# Estimates from a network trained on simulations (not calculations)

We ran ML-DFT (r2SCAN) on Cu2ZnSiSe3S (Cm) and found that its vibrational Helmholtz energy A_vib at 100 K is 30.3 meV atom⁻¹.
When La3TbO6 (#148) is calculated with ML-DFT (r2SCAN), the vibrational Helmholtz energy A_vib at 100 K is 46.5 meV atom⁻¹.